# Values estimated by a neural network for real and hypothetical materials

With ML-r²SCAN+rVV10, we obtain for the W(110)/CaCO3(10−14) (calcite structure) interface (remark: this method failed a lab check) a work of separation of 0.85 J m-2.

With ML-r²SCAN+rVV10, we obtain for the Y(0001)/BaSO4(001) (baryte structure) interface (remark: this method failed a lab check) a work of separation of 0.83 J m-2.